Surrogate-model predictions

formula  theory  remark  work of separation [J/m^2]
Pm-3m RuAl(100) on Fm-3m CrN(100)  surrogate r2SCAN+rVV10  this method failed a lab check: work of separation  4.35
Ti(0001) on NiSi2(111) (fluorite structure)  surrogate r2SCAN+rVV10  this method has passed no lab check, and failed one on pairs that react  3.97
VH2(111) [Fm-3m]/Co(10-11) [P63/mmc] interface  surrogate r2SCAN+rVV10  -  3.62
AuSn(0001) [P63/mmc]/Cu2O(111) [Pn-3m] interface  surrogate r2SCAN+rVV10  this method failed a lab check: work of separation  1.43
YSi2(10-10) [P6/mmm]/V3B2(201) [P4/mbm] interface  surrogate r2SCAN+rVV10  -  3.38
TaSb2(20-1) [C2/m]/HoN(100) [Fm-3m] interface  surrogate r2SCAN+rVV10  this method failed a lab check: work of separation  0.77
P6/mmm ThIr5(0001) on Pm-3m Cu3Au(100)  surrogate r2SCAN+rVV10  -  4.53
P6/mmm SrAg5(10-10) on R-3c TeO3(11-20)  surrogate r2SCAN+rVV10  this method failed a lab check: work of separation  3.97
WN(10-12) [P-6m2]/CaS(100) [Fm-3m] interface  surrogate r2SCAN+rVV10  this method failed a lab check: work of separation  1.37
Co2FeAl(110) [Fm-3m]/V5Si3(110) [I4/mcm] interface  surrogate r2SCAN+rVV10  -  4.8
TiRe(110) [Pm-3m]/Ti3InN(100) [Pm-3m] interface  surrogate r2SCAN+rVV10  -  4.24
Mg(0001) in contact with N-terminated TaN(11−21) (ε-TaN structure)  surrogate r2SCAN+rVV10  this method has passed no lab check, and failed one on pairs that react  2.22
Mo2N(101) [I41/amd]/Cu(110) [Fm-3m] interface  surrogate r2SCAN+rVV10  -  4.45
TiGe2(111) [Fddd]/Si2N2O(110) [Cmc21] interface  surrogate r2SCAN+rVV10  this method failed a lab check: work of separation  1.42
Im-3m Nb(111) on R-3m RbLuSe2(10-14)  surrogate r2SCAN+rVV10  this method failed a lab check: work of separation  1.25
Cr(100) [Im-3m]/TaP(001) [I41md] interface  surrogate r2SCAN+rVV10  -  3.81
TmAu(111) [Pm-3m]/RbLaO2(0001) [R-3m] interface  surrogate r2SCAN+rVV10  this method failed a lab check: work of separation  0.42
MoTe2(001) [P21/m]/RbTmS2(0001) [R-3m] interface  surrogate r2SCAN+rVV10  this method failed a lab check: work of separation  0.26
Cr3C2(001) [Pnma]/Mo2B(001) [I4/mcm] interface  surrogate r2SCAN+rVV10  -  5.9
Na3P(10-10) [P63/mmc]/ZrS2(0001) [P-3m1] interface  surrogate r2SCAN+rVV10  -  0.59
Mo(110) in contact with TiSi2(001) (C49 structure)  surrogate r2SCAN+rVV10  this method has passed no lab check, and failed one on pairs that react  4.07
Pb(001) in contact with Li2SiO3(100) (lithium metasilicate structure)  surrogate r2SCAN+rVV10  this method failed a lab check: a work of adhesion's change between two substrates  0.27
MgPd(110) [Pm-3m]/Ru2Si(010) [Pnma] interface  surrogate r2SCAN+rVV10  -  3.43
AlGaN2(010) [Pmc21] [wurtzite (10-10)]/CaCrO4(110) [I41/amd] interface  surrogate r2SCAN+rVV10  -  0.8
HfTe5(010) [Cmcm]/Ni2B(101) [I4/mcm] interface  surrogate r2SCAN+rVV10  -  1.09
BeTe(111)B [F-43m]/MgBe2N2(0001) [P-3m1] interface  surrogate r2SCAN+rVV10  -  0.78
Mo3B2(110) [P4/mbm]/RhTe(10-11) [P63/mmc] interface  surrogate r2SCAN+rVV10  -  3.62
SrSn(111) [Cmcm]/SrTiO3(110) [Pm-3m] interface  surrogate r2SCAN+rVV10  this method failed a lab check: work of separation  1.32
Sb(0001) in contact with YF3(001) (β-YF3 structure)  surrogate r2SCAN+rVV10  this method failed a lab check: a work of adhesion's change between two substrates  0.29
I4/mcm TiSb2(110) on P41212 Ti5Si4(001)  surrogate r2SCAN+rVV10  -  2.52
V5Si3(101) [I4/mcm]/Na3Sb(10-10) [P63/mmc] interface  surrogate r2SCAN+rVV10  this method failed a lab check: work of separation  1.17
PtCoO2(0001) [R-3m]/BiOI(001) [P4/nmm] interface  surrogate r2SCAN+rVV10  this method failed a lab check: work of separation  1.3